We used a machine-learned model to estimate what the named method would give for every value below; these are not calculations or measurements. Some random noise has been added.

What does ML-predicted HSE06 give for the cluster binding energy (isolated neutral vacancy and dopants minus the neutral cluster) of a cluster of one N and two S substituted next to a vacancy in diamond-cubic germanium? 6.2 eV.
The ML-predicted HSE06 binding energy E_b (energy cost of separating the pair) for neutral pair from neutral constituents for a vacancy of As next to Au on Ga's site in CuAu-I ordered InGaAs2 (P-4m2, an ordered alloy) is 1.2 eV.
At the ML-predicted HSE06 level, the Eb (positive = bound) for neutral pair from neutral constituents for the aluminum–rhenium complex (Al_Ge–Re_Ge) in zinc blende SiGe (modeled as an ordered alloy) is about 0.15 eV.
With ML-predicted HSE06, the interstitial binding energy (relative to the existing neutral cluster and a distant neutral interstitial, positive if bound) for one niobium atom in an interstitial position bound to the dopant-decorated vacancy Zn2V in elemental silicon-I is about 2.41 eV.
ML-predicted HSE06 puts the complex binding energy (energy released on pairing) for neutral pair from neutral constituents for Be on Si's site next to interstitial C in zinc-blende SiGe (F-43m, an ordered alloy) at 1.7 eV.
For the iron-tungsten pair (Fe_Ge–Wᵢ) in zinc-blende Si₀.₅Ge₀.₅ (F-43m, an ordered alloy), the binding energy (positive if they attract) (between neutral defects) at the ML-predicted HSE06 level of theory is 2.3 eV.
The ML-predicted r2SCAN+rVV10 prediction for the separation energy per unit area (after relaxation, impurity kept on the side that minimizes the energy) of an overlayer of Cr(110) on Pb-terminated tetragonal perovskite-structured PbTiO3(100) with oxygen at a dose of 1.3e15 cm^-2 at the buried interface (remark: this method failed a lab check: a work of adhesion's change between two substrates) is 0.78 J m⁻².
For reference, the ML-predicted HSE06 pair binding energy (neutral pair from neutral constituents, energy cost of separating the pair) for a pair made of C at an interstitial site and Cd replacing Ga in gallium antimonide is about 0.8 eV.
